Neural-network predictions for materials that may not exist:

an ML model of a dielectric-dependent hybrid + spin-orbit coupling run on β-Al1.5In0.25Ga0.25O3/β-Al0.75In0.25GaO3 interface, pseudomorphic on β-Ga2O3(001) (remark: this method failed a lab check) finished: hole barrier from β-Al1.5In0.25Ga0.25O3 into β-Al0.75In0.25GaO3 = -0.3 eV
an ML model of a dielectric-dependent hybrid + spin-orbit coupling run on NaNbO3/BiAl0.25Sc0.75O3 interface, pseudomorphic on Ba0.5Pb0.5TiO3(001) (remark: this method failed a lab check) finished: hole barrier from NaNbO3 into BiAl0.25Sc0.75O3 = -0.8 eV
an ML model of a dielectric-dependent hybrid + spin-orbit coupling run on PbTiO3/NaNbO3 interface, pseudomorphic on LaInO3(001) (remark: this method failed a lab check) finished: hole barrier from PbTiO3 into NaNbO3 = 0.8 eV
an ML model of a dielectric-dependent hybrid + spin-orbit coupling run on BiInO3/KTaO3 interface, pseudomorphic on KTaO3(001) (remark: this method failed a lab check) finished: hole barrier from BiInO3 into KTaO3 = 0.8 eV
an ML model of a dielectric-dependent hybrid + spin-orbit coupling run on BaTiO3/LaScO3 interface, pseudomorphic on Ba0.5Ca0.5HfO3(001) (remark: this method failed a lab check) finished: hole barrier from BaTiO3 into LaScO3 = 0.4 eV
an ML model of a dielectric-dependent hybrid + spin-orbit coupling run on LaLuO3/PbZr0.5Ti0.5O3 on AgSbO3(001) (remark: this method failed a lab check) finished: hole barrier from LaLuO3 into PbZr0.5Ti0.5O3 = -0.4 eV
an ML model of a dielectric-dependent hybrid + spin-orbit coupling run on KTaO3/Ba0.5Sr0.5Hf0.75Ti0.25O3 interface, pseudomorphic on NaTa0.5Sb0.5O3(001) (remark: this method failed a lab check) finished: hole barrier from KTaO3 into Ba0.5Sr0.5Hf0.75Ti0.25O3 = -0.1 eV
an ML model of a dielectric-dependent hybrid + spin-orbit coupling run on β-Al0.75In0.25GaO3/β-Al0.75Ga1.25O3 on β-Al0.25Ga1.75O3(001) (remark: this method failed a lab check) finished: hole barrier from β-Al0.75In0.25GaO3 into β-Al0.75Ga1.25O3 = 0.0 eV